Calculated results with some random noise added

Boron replacing an aluminum atom next to lithium substituting for aluminum in wurtzite AlN [P63mc] was studied in approximate HSE06, where its stabilization energy of the pair in B_Al(0) + Li_Al(-1) → B_Al–Li_Al(-1) equals 0.52 eV.
A single Te atom replacing As immediately neighbouring Be on the Ga sublattice in CuAu-type InGaAs2 (an ordered alloy) was studied in approximate HSE06, where its binding energy (attraction positive) for Be_Ga(-1) + Te_As(+1) → Be_Ga–Te_As(0) equals 0.58 eV.
The Ba_Hf-Y_Hf complex in m-HfO2 was studied in approximate HSE06 (remark: Ba_Hf–Y_Hf(-1) has rearranged away from the named sites; the host may rearrange around Ba_Hf–Y_Hf(-1); the host may rearrange around Ba_Hf(0)), where its binding energy (attraction positive) for Ba_Hf(0) + Y_Hf(-1) → Ba_Hf–Y_Hf(-1) equals 0.25 eV.
Within approximate HSE06, the Ga_Cd substitutional defect and a single In atom replacing Cd side by side in zinc-blende CdTe [F-43m] is found to have a complex binding energy for total charge 0 of -0.32 eV.
A complex of aluminum substituting for silicon and phosphorus replacing a silicon atom in sinoite (Si2N2O) was studied in approximate HSE06, where its complex binding energy, Al_Si(-1) + P_Si(+1) → Al_Si–P_Si(0) equals 1.06 eV.
The nearest-neighbour configuration of a single Sb atom replacing Sn and a vacancy left by a missing O atom in rutile SnO2 was studied in approximate HSE06, where its neutral binding energy equals 0.54 eV.
Within approximate HSE06, the Si_N-Ti_Si complex in beta-Si3N4 [P63/m] is found to have a binding energy in the neutral charge state of 1.56 eV.
Within approximate HSE06, a nearest-neighbor pair of a V_Si vacancy and a vacancy on the silicon site in Si-I is found to have an equilibrium binding energy at mid-gap of 1.98 eV.
Within approximate HSE06, Cu on Ga's site next to Si on As's site in zinc-blende GaAs (remark: Cu_Ga–Si_As can rearrange into a lower defect) is found to have a E_B (neutral) of 0.54 eV.
The C_O-Si_Ga complex in β-Ga2O3 was studied in approximate HSE06, where its stabilization energy of the pair in C_O(0) + Si_Ga(+1) → C_O–Si_Ga(+1) equals -0.18 eV.
The first-neighbour pair formed by one Ca atom in place of a host Al atom and a single H interstitial in α-Al2O3 was studied in approximate HSE06, where its binding energy (attraction positive) for Ca_Al(-1) + H_i(-1) → Ca_Al–H_i(-2) equals -0.37 eV.
Within approximate HSE06, the Sn_Si substitutional defect next to a single Hf atom replacing Si in alpha-quartz SiO2 is found to have a binding energy associated with Hf_Si(0) + Sn_Si(0) → Hf_Si–Sn_Si(0) of 0.2 eV.
Within approximate HSE06, a S_Ge substitution next to a S_Ge substitution in diamond-cubic Ge [Fd-3m] is found to have a binding energy at E_F = mid-gap of 2.26 eV.
The H interstitial with the N_C substitutional defect as its nearest neighbour in 3C-SiC was studied in approximate HSE06, where its binding energy (positive if they attract) (Fermi level at the conduction band's bottom) equals 0.57 eV.
Within approximate HSE06, the Al_Zr-Ge_Zr complex in monoclinic ZrO2 [P21/c] is found to have a stabilization energy of the pair in Al_Zr(0) + Ge_Zr(0) → Al_Zr–Ge_Zr(0) of 0.06 eV.
Within approximate HSE06, La substituting for Ca as a nearest neighbour of interstitial F in fluorite CaF2 (remark: the host may rearrange around La_Ca–F_i(-2); the host may rearrange around La_Ca(-1)) is found to have a fixed-charge binding energy for La_Ca(-1) + F_i(-1) → La_Ca–F_i(-2) of -0.15 eV.
Within approximate HSE06, the nearest-neighbour configuration of Ge substituting for Y and Hf on the Y sublattice in cubic Y2O3 [Ia-3] (remark: some electrons of Ge_Y(-2) may be the host's own) is found to have a defect-pair binding energy for Ge_Y(-2) + Hf_Y(0) → Ge_Y–Hf_Y(-2) of 0.9 eV.
N at an O site paired with a P_Si substitution in hafnon, HfSiO4 was studied in approximate HSE06, where its fixed-charge binding energy for N_O(-1) + P_Si(-1) → N_O–P_Si(-2) equals 0.2 eV.
The B_Ga-V_Ga complex in wurtzite GaN was studied in approximate HSE06 (remark: B_Ga–v_Ga can rearrange into a lower defect), where its binding energy associated with B_Ga(0) + v_Ga(-1) → B_Ga–v_Ga(-1) equals 0.71 eV.
The B_C-B_C pair in C [Fd-3m] was studied in approximate HSE06, where its binding energy evaluated at mid-gap equals -2.31 eV.
Sr on Hf's site next to a vacancy of O in HfZrO4 [Pc] (an ordered alloy) was studied in approximate HSE06, where its binding energy when E_F lies at mid-gap equals 2.28 eV.
Al on Ga's site next to interstitial F in InGaZnO4 [P2/m] (an ordered alloy) was studied in approximate HSE06 (remark: Al_Ga–F_i can rearrange into a lower defect; F_i can rearrange into a lower defect), where its pair binding energy (Al_Ga(0) + F_i(-1) → Al_Ga–F_i(-1)) equals -0.22 eV.
Within approximate HSE06, a vacancy of O next to a vacancy of O in rutile GeO2 is found to have a charge-conserving binding energy for v_O(0) + v_O(+1) → v_O–v_O(+1) of 1.86 eV.
Within approximate HSE06, Cl occupying one Se site immediately neighbouring a vacancy on the Se sublattice in 2H-WSe2 is found to have an energy released by the reaction Cl_Se(+1) + v_Se(-1) → Cl_Se–v_Se(0) of 0.61 eV.